## beryllium indium telluride BeIn2Te4 (I-42m)
ML-r²SCAN+rVV10 results
hole mass: 0.51 m_e

## magnesium metaborate (I-42d)
ML-DFT (r2SCAN) results
hole mass: 4.3 m_e

## Na2CrCoSe4 (P2/m)
ML-DFT (r2SCAN) results
hole mass: 1.31 m_e

## cesium hexafluororhenate(IV) (P-3m1)
ML-DFT (r2SCAN) results
hole mass: 46 m_e